Machine-learning estimates, not calculations

Crystal & Method & Remark & Work of separation [J/m²] \\
\hline
Pnma Ir3Si4(100) on I-42d MgSiAs2(100) & surrogate r2SCAN+rVV10 & this method failed a lab check: work of separation & 2.3 \\
BaO (001)–Al (111) interface & surrogate r2SCAN+rVV10 & this method failed a lab check: a work of adhesion's change between two substrates & 1.1 \\
cubic ThN (111) on top of Td-WTe$_2$ (001) & surrogate r2SCAN+rVV10 & - & 1.8 \\
hexagonal Hf (0001) on top of stannite Ag$_2$ZnSnS$_4$ (001) & surrogate r2SCAN+rVV10 & this method failed a lab check: work of separation & 3.2 \\
Sb(0001) on Ta-ended TaN(10−11) (tungsten carbide structure) & surrogate r2SCAN+rVV10 & this method has passed no lab check, and failed one on pairs that react & 2.6 \\
monoclinic NbSe$_3$ (001) on top of tetragonal Sr$_3$SiO$_5$ (110) & surrogate r2SCAN+rVV10 & this method failed a lab check: work of separation & 0.7 \\
cubic MgAg (110) on top of hexagonal MoC (10-10) & surrogate r2SCAN+rVV10 & - & 2.7 \\
CeO$_2$ (111)–Ru (0001) interface & surrogate r2SCAN+rVV10 & this method failed a lab check: a work of adhesion's change between two substrates & 1.8 \\